Wherever a method is named below, the value is a machine-learned estimate of what it would give, not a calculation or measurement. Some random noise has been added.

This section concerns one Sb atom in place of a host Si atom at the junction of Y5Sn3 and Si(001) (remark: an idealized interface), whose segregation energy per dopant atom in estimated r2SCAN is about -0.92 eV.
Within estimated r2SCAN, the interface segregation energy for B at a site normally held by Si in the interfacial region of amorphous Y2O3/Si(001) (remark: an idealized interface; a learned potential made the glass) comes to about -0.5 eV.
[estimated r2SCAN] The segregation energy per dopant atom for Ti2In5 on SiGe(001) with In on a host lattice site at the interface (remark: an idealized interface) is -1.5 eV.
With the estimated r2SCAN functional, the dopant segregation energy (positive if the dopant prefers the semiconductor interior to every interface site) for an extra C atom between lattice sites at the interface of Si(110) with an overlayer of Pb (remark: an idealized interface) works out to -1.3 eV.
Based on estimated r2SCAN, the interfacial dopant segregation energy for the PdGe/Si(111) interface with Se on a host lattice site (remark: an idealized interface) is estimated at -1.3 eV.
For Sn occupying one Si site at the interface that Si(111) forms with Au (fcc) (remark: an idealized interface), the estimated r2SCAN interface segregation energy is about -0.9 eV.
We consider substitutional Ga at the interface of amorphous HfO2 on Si3Ge(001) (remark: an idealized interface; a learned potential made the glass), for which the estimated r2SCAN segregation energy (negative when the best interface site is more stable than a site inside the semiconductor) is 0.2 eV.
Within estimated r2SCAN, the energy of segregation (dopant at the optimal interface site minus dopant in the semiconductor) for an extra Ru atom between lattice sites where amorphous Nb2O5 meets Si(001) (remark: an idealized interface; a learned potential made the glass) comes to -1.1 eV.
For reference, the estimated r2SCAN segregation energy (best interface site versus semiconductor bulk, negative values favour pile-up) for Bi on a host lattice site located at the Ge(111)/Ti3Ir boundary (remark: an idealized interface) is -1.0 eV.
Modelling C occupying one Si site at the NiGa/Si(111) interface (remark: an idealized interface) with estimated r2SCAN, one finds that the segregation energy (energy change on moving the dopant from inside the semiconductor to its most stable interface site) is about -0.6 eV.
Our estimated r2SCAN estimate of the segregation energy per atom (most stable interface position minus a position inside the semiconductor) for an interface between Ni2In3 and Si(001) containing the Mn_i defect (remark: an idealized interface) is about -1.9 eV.
In the case of Sn occupying one Si site at an interface site in the V3Sn/Si(110) stack (remark: an idealized interface), the segregation energy per atom (most stable interface position minus a position inside the semiconductor) from estimated r2SCAN is -0.30 eV.
In the case of Zn at an interstitial site sitting between the Rh2Sb film and the Si(110) surface (remark: an idealized interface), the segregation energy (best interface site versus semiconductor bulk, negative values favour pile-up) from estimated r2SCAN is -1.9 eV.
The dopant segregation energy (best interface site relative to the semiconductor interior, negative if the interface is preferred) that estimated r2SCAN assigns to Mg at a site normally held by Si at an interface site in the Nb3Ge (A15)/Si(001) stack (remark: an idealized interface) is -3.2 eV.
For the segregation energy per atom (most stable interface position minus a position inside the semiconductor) of a single P atom replacing Si at the plane of contact between TiNi2Ga and Si(001) (remark: an idealized interface), estimated r2SCAN yields -0.59 eV.
